junction between InAs and In$_{0.25}$Ga$_{0.75}$P, (001) orientation, at the in-plane lattice constant of InP
functional: ML-HSE06+SOC
remark: this method failed a lab check
VBO (first layer relative to the second layer): 0.29 eV

monolayer PdS2 on As(01-12)
functional: ML-r2SCAN+rVV10 with HSE06 band edges
remark: this method failed a lab check
φ$_{Bn}$: 0.58 eV

hexagonal Zn$_{8}$SnPd$_{7}$Pb$_{8}$ [P6$_{3}$mc]
functional: ML-r²SCAN
estimated VBM–CBM gap: 0.00 eV

tetragonal Mn$_{6}$Al$_{2}$As$_{3}$P$_{3}$ [P4$_{2}$/mnm], carriers: holes
functional: ML-HSE06 with spin-orbit coupling where it matters, averaged at 300 K
average hole effective mass (HSE06): 1.21 m0

junction between La$_{0.5}$Bi$_{0.5}$ScO$_{3}$ and KTa$_{0.75}$Nb$_{0.25}$O$_{3}$, (001) orientation, at the in-plane lattice constant of NdScO$_{3}$
functional: an ML model of a dielectric-dependent hybrid+SOC
remark: this method failed a lab check
CBO (second layer relative to the first layer): -1.27 eV

amorphous As14Si14Se72
functional: ML-r2SCAN+rVV10
remark: a learned potential made the glass
formation energy relative to the pure elements: -0.16 eV atom⁻¹

orthorhombic AlSiP$_{3}$ [Pnma], substitutional C impurity at the P site
functional: ML-HSE06
remark: further charges may be stable
(0/−1) thermodynamic transition level above the valence band edge: 0.02 eV

monoclinic Na$_{3}$GaO$_{3}$ [P2$_{1}$/c], O vacancy, growth conditions giving the lowest defect formation energy
functional: ML-r2SCAN with HSE06 band edges
remark: further charges may be stable
defect formation energy E^f for a mid-gap Fermi level: 0.30 eV

junction between GaAs$_{0.125}$Sb$_{0.875}$ and InAs$_{0.4375}$P$_{0.5625}$, (110) orientation, at the in-plane lattice constant of In$_{0.75}$Al$_{0.25}$As
functional: ML-HSE06+SOC
remark: this method failed a lab check
CBO (second layer relative to the first layer): -0.61 eV

Al3Sc(111) on ZrO2(110) (polar orthorhombic hafnia structure)
functional: ML-r2SCAN+rVV10
remark: this method failed a lab check
ideal work of separation: 1.53 J m-2

monoclinic Rb$_{2}$Ba$_{3}$As$_{2}$O$_{7}$Cl$_{4}$ [C2/m]
functional: ML-r²SCAN
average electron effective mass: 0.53 m0

hexagonal Al (aluminium) [P6$_{3}$/mmc], dilute-limit La incorporation
functional: ML-r²SCAN
solution enthalpy referenced to the pure solute element: 0.24 eV

Bi$_{2}$Te$_{3}$ monolayer/Td-WTe$_{2}$
functional: ML-r2SCAN+rVV10
work of separation without relaxation: 0.25 J m-2

Sr$_{2}$TiO$_{4}$ (001) covered by cubic C (110)
functional: ML-r2SCAN+rVV10 with HSE06 band edges
VBO (film relative to the substrate): -0.67 eV

BiTe3Pd [P4mm]
functional: ML-r²SCAN
compression modulus: 43.2 GPa

LiRb2SbS4 [P-6, hexagonal]
functional: ML-r2SCAN+rVV10
average electron effective mass: 0.89 m0

film of BaSnF6(10-10) on monoclinic Al2O3(100)
functional: ML-r2SCAN+rVV10
remark: this method failed a lab check
ideal work of separation: 0.51 J m-2

crystalline Ir3Ru on amorphous Al2O3
functional: ML-r²SCAN
remark: a learned potential made the glass
ideal work of separation with unrelaxed surfaces: 1.28 J m-2

Ti$_{2}$N (111) covered by Ru (0001)
functional: ML-r2SCAN+rVV10
remark: this method failed a lab check
ideal work of separation: 4.12 J m-2

CaAl2 on AlN(0001)
functional: ML-r2SCAN with HSE06 band edges
remark: this method failed a lab check
φ$_{Bn}$: 2.45 eV

ScAsSe2S2 [P-1]
functional: ML-r2SCAN+rVV10
hole eff. mass: 1.31 m0

interface between TiNb and a-SiO$_{2}$
functional: ML-r²SCAN
remark: a learned potential made the glass
ideal work of separation with unrelaxed surfaces: 3.05 J m-2

orthorhombic Rb$_{3}$Ga$_{2}$O$_{4}$ [Cmcm]
functional: ML-r²SCAN
remark: without LO-TO splitting
top zone-centre optical mode: 696 cm⁻¹

Pb(111) on OsB2(210) (ruthenium diboride structure)
functional: ML-r2SCAN+rVV10
remark: this method failed a lab check
ideal work of separation: 1.60 J m-2